Surrogate-model predictions

Compound; Theory; Remark; Result
molybdenum trioxide (100) covered by TiIr3(100); ML-estimated r²SCAN+rVV10; this method failed a lab check: work of separation; work of separation (WoS) 2.11 J m-2
Cu(111) on SnO2-ended BaSnO3(001) (cubic perovskite structure); ML-estimated r²SCAN+rVV10; this method failed a lab check: a work of adhesion's change between two substrates; interfacial cleavage energy 1.54 J m-2
ruthenium(0001)/TaN-terminated tungsten carbide-structured tantalum nitride (10−11) interface; ML-estimated r²SCAN+rVV10; this method has passed no lab check, and failed one on pairs that react; interfacial cleavage energy 4.13 J m-2
strontium(001)/SrO-terminated strontium titanate (001) interface; ML-estimated r²SCAN+rVV10; this method failed a lab check: a work of adhesion's change between two substrates; interfacial cleavage energy 0.54 J m-2
Pm-3m TbMg(110) on Ibam SiS2(010); ML-estimated r²SCAN+rVV10; this method failed a lab check: work of separation; work of separation (WoS) 1.45 J m-2
dihafnium silicide (101) covered by fcc cobalt(111); ML-estimated r²SCAN+rVV10; -; work of separation (WoS) 3.76 J m-2
P42/mnm GeO2(110) on P212121 Ag2GeO3(010); ML-estimated r²SCAN+rVV10; -; work of separation (WoS) 1.28 J m-2
P63/m Ti3Se4(10-10) on Ibam SiS2(100); ML-estimated r²SCAN+rVV10; this method failed a lab check: work of separation; work of separation (WoS) 0.57 J m-2
aluminum antimonide (110) covered by lanthanum hafnate (110); ML-estimated r²SCAN+rVV10; -; work of separation (WoS) 0.7 J m-2
hexagonal gallium nitride (10-10) covered by CaO2H2(0001); ML-estimated r²SCAN+rVV10; -; work of separation (WoS) 1.03 J m-2
platinum ditelluride (0001) covered by trimolybdenum silicide (111); ML-estimated r²SCAN+rVV10; -; work of separation (WoS) 2.36 J m-2
silver(100) covered by tantalum nitride (11-20) (P-62m); ML-estimated r²SCAN+rVV10; -; work of separation (WoS) 1.58 J m-2
PdGa(100) covered by mercury polonide (100); ML-estimated r²SCAN+rVV10; -; work of separation (WoS) 1.35 J m-2
R-3m RbErO2(10-14) on Fm-3m ThO2(111); ML-estimated r²SCAN+rVV10; -; work of separation (WoS) 0.93 J m-2
cadmium cyanamide (01-12) covered by molybdenum phosphide (10-11); ML-estimated r²SCAN+rVV10; this method failed a lab check: work of separation; work of separation (WoS) 1.36 J m-2
Pm-3m ZrRu(110) on P63/mmc SrAgP(10-10); ML-estimated r²SCAN+rVV10; this method failed a lab check: work of separation; work of separation (WoS) 1.6 J m-2
copper cadmium germanium selenide (001) covered by molybdenum mononitride (10-10); ML-estimated r²SCAN+rVV10; this method failed a lab check: work of separation; work of separation (WoS) 0.93 J m-2
Im-3m Na(110) on P21/c Ca3WO6(10-1); ML-estimated r²SCAN+rVV10; this method failed a lab check: work of separation; work of separation (WoS) 1.03 J m-2
lithium iodide (100) covered by barium chloride (100); ML-estimated r²SCAN+rVV10; -; work of separation (WoS) 0.33 J m-2
I4/mmm Gd2BiO2(001) on P4/nmm BaHCl(101); ML-estimated r²SCAN+rVV10; this method failed a lab check: work of separation; work of separation (WoS) 1.02 J m-2
Fd-3m YRh2(110) on P6/mmm HfB2(10-11); ML-estimated r²SCAN+rVV10; -; work of separation (WoS) 4.09 J m-2
Ru2B3(10-11) covered by FeNi(101); ML-estimated r²SCAN+rVV10; -; work of separation (WoS) 4.58 J m-2
GeAsSe(001) covered by rubidium iodide (100); ML-estimated r²SCAN+rVV10; -; work of separation (WoS) 0.23 J m-2
Fm-3m Cu(111) on Im-3m Ra(110); ML-estimated r²SCAN+rVV10; -; work of separation (WoS) 1.77 J m-2